Compound; Symmetry; Case; Theory; Remark; Result
amorphous Al47Si27Hf26 oxynitride with 50% N; -; -; ML-r2SCAN; a learned potential made the glass; static relative permittivity 12.3
NbLiKCsO₄; P2₁, #4; -; ML-HSE06; -; predicted band gap 5.89 eV
B6As; Pmna; As vacancy; ML-HSE06; further charges may be stable; transition level ε(0/-) measured from the VBM 2.57 eV
Fe-Ni compound Fe₃Ni₂; P4/mmm, #123; -; ML-r2SCAN; without LO-TO splitting; top zone-centre optical mode 298 1/cm